Surrogate-model predictions

Compound, Space group, Case, Method, Remark, Result
cuprite Cu₂O, -, Mo_Cu-Vac_O pair, ML-HSE06, shallow levels aren't counted, transition level above valence band (+1/0) 1.33 eV
CaF2, Fm-3m, "N on F's site next to interstitial vanadium (V, which isn't a vacancy)", estimated HSE06, -, binding energy (positive if they attract) (N_F(0) + vanadium_i(+2) → N_F–vanadium_i(+2)) 1.07 eV